ML-DFT-r2SCAN gives amorphous SiO2/HfO2 with a mixed-oxide dipole layer (50% Ce, 50% Y) (remark: a learned potential made the glass; this method failed a lab check; the HfO2 is largely crystalline) a threshold-voltage change (ΔV_TH) of -0.450 V.

ML-DFT-r2SCAN gives monoclinic MgTiGeO5 [No. 15] a CBM effective mass of 1.29 m0.